According to ML-HSE06+SOC, the junction between Ga0.6875In0.3125Sb and InAs, strained to InP (001) (remark: this method failed a lab check) has a valence band offset ΔEv (positive if lower in InAs) of 0.84 eV.
At the ML-HSE06+SOC level, CdS0.8125Te0.1875/In0.8125Ga0.1875P0.6875Sb0.3125 on InAs0.625P0.375(001) (remark: this method failed a lab check) shows a valence band offset ΔEv (positive if lower in In0.8125Ga0.1875P0.6875Sb0.3125) of -0.92 eV.
At the ML-HSE06+SOC level, the junction between Ge0.78125Si0.21875 and Hg0.3125Zn0.6875S0.5Se0.125Te0.375, strained to InP (001) (remark: this method failed a lab check) shows a valence band offset ΔEv (positive if lower in Hg0.3125Zn0.6875S0.5Se0.125Te0.375) of 0.82 eV.
According to ML-HSE06+SOC, GaAs/Zn0.8125Cd0.1875S0.25Se0.75 on GaAs(001) (remark: this method failed a lab check) has a valence band offset ΔEv (positive if lower in Zn0.8125Cd0.1875S0.25Se0.75) of 0.97 eV.
According to ML-HSE06+SOC, the junction between Cd0.3125Hg0.6875S and Al0.1875In0.8125P, strained to InP (001) (remark: this method failed a lab check) has a valence band offset ΔEv (positive if lower in In0.8125Al0.1875P) of -0.22 eV.
According to ML-HSE06+SOC, the junction between Hg0.375Cd0.625S0.3125Te0.6875 and MgTe0.6875Se0.3125, strained to CdTe (001) (remark: this method failed a lab check) has a valence band offset ΔEv (positive if lower in MgSe0.3125Te0.6875) of 0.69 eV.
At the ML-HSE06+SOC level, the junction between Zn0.125Cd0.875S0.5Te0.5 and In0.6875Ga0.3125As0.5P0.5, strained to InP (001) (remark: this method failed a lab check) shows a valence band offset ΔEv (positive if lower in In0.6875Ga0.3125As0.5P0.5) of -0.11 eV.
At the ML-HSE06+SOC level, the junction between Ge0.9375Si0.0625 and Sn0.09375Si0.90625, strained to Ge0.9Sn0.1 (001) (remark: this method failed a lab check) shows a valence band offset ΔEv (positive if lower in Si0.90625Sn0.09375) of 0.37 eV.